Learned estimates of DFT results for real and hypothetical materials:

ML-r²SCAN gives SrTaN3 in P1 (at 300 K) a κL (isotopically pure) of 5.6 W m⁻¹ K⁻¹.

ML-r²SCAN predicts that ordered SrHf0.75Zr0.25O3 in #2 has a r2SCAN-BTE orientationally averaged lattice thermal conductivity at 300 K in the isotopically pure limit of 3.7 W m⁻¹ K⁻¹.

ML-r2SCAN+U predicts that Sr2MnZrO6 in #143 (at 300 K) has a κL (isotopically pure) of 3.5 W m⁻¹ K⁻¹.

ML-r2SCAN+rVV10 gives Pb4OBr6 in #186 (at 300 K) a κL (isotopically pure) of 0.46 W m⁻¹ K⁻¹.

ML-r2SCAN+rVV10 predicts that CrS2 in #194 has a r2SCAN-BTE orientationally averaged lattice thermal conductivity at 300 K in the isotopically pure limit of 64 W m⁻¹ K⁻¹.

ML-r²SCAN predicts that Mg3Ga2S6 in #14 (temperature: 300) has a r2SCAN-BTE orientationally averaged lattice thermal conductivity at 300 K in the isotopically pure limit of 2.96 W m⁻¹ K⁻¹.

ML-r²SCAN gives Fe2Al6S5(BS3)4 in #174 (at 300 K) a κL (isotopically pure) of 4.5 W m⁻¹ K⁻¹.

ML-r2SCAN+U predicts that SrPuO2(SeO3)2 in #2 (at 300 K) has a κL (isotopically pure) of 1.45 W m⁻¹ K⁻¹.

ML-r²SCAN predicts that Ba5TcB6O16 in #42 (at 300 K) has a κL (isotopically pure) of 1.46 W m⁻¹ K⁻¹.

ML-r²SCAN gives K6PbO5 in #107 (at 300 K) a κL (isotopically pure) of 1.22 W m⁻¹ K⁻¹.

ML-r2SCAN+U gives elpasolite Rb2NaFeF6 (at 300 K) a κL (isotopically pure) of 1.87 W m⁻¹ K⁻¹.

ML-r²SCAN predicts that melilite-type Sr2MgGe2O7 has a r2SCAN-BTE orientationally averaged lattice thermal conductivity at 300 K in the isotopically pure limit of 1.66 W m⁻¹ K⁻¹.